compound	space group	case	theory	E_f [eV]
Al₂Au₂CaSr	P3̄m1	neutral Ca vacancy (V(Ca)), Ca-rich limit	ML-r²SCAN	2.6
Ag₆Fe₃Mg₃O₁₆	P1̄	neutral O vacancy (V(O)), O-rich limit	ML-r²SCAN	0.9
BaO₂₇Pb₂Ta₂₁	R3̄m	neutral O vacancy (V(O)), O-rich limit	ML-r²SCAN	4.9
Bi₂In₄Se₉	P2₁/m	neutral Se vacancy (V(Se)), Se-rich limit	ML-HSE06+D3	1.8
Y3ScBi2S9	Cc	neutral S vacancy, S-rich	ML-r2SCAN+U	2.4
Ac₂BaMn₂O₇	I4/mmm	neutral Ac vacancy (V(Ac)), Ac-rich limit	ML-r2SCAN+U	7.1
S₃SeZn₄	I4̄2m	neutral S vacancy (V(S)), S-rich limit	ML-r2SCAN+rVV10	4.1
Mn₃O₆W	R3	neutral O vacancy (V(O)), O-rich limit	ML-r2SCAN+U	5.3